Surrogate-model predictions

With surrogate r2SCAN+rVV10, we obtain for Au(001)/Si-terminated Ti₃SiC₂(0001) (remark: this method has passed no lab check, and failed one on pairs that react) a separation work of 2.68 J/m².
Calculations on Cu₂GeTe₃(121) (Imm2) covered by Pd(111) (Fm-3m) with surrogate r2SCAN+rVV10 yield an ideal work of separation (W_sep) of 2.28 J/m².
Calculations on Ce(111) on PbF2(111) (fluorite structure) with surrogate r2SCAN+rVV10 (remark: this method failed a lab check: a work of adhesion's change between two substrates) yield a separation work of 1.7 J/m².
With surrogate r2SCAN+rVV10, we obtain for BP(110) (F-43m) covered by MgAl₂Se₄(0001) (R-3m) an ideal work of separation (W_sep) of 0.25 J/m².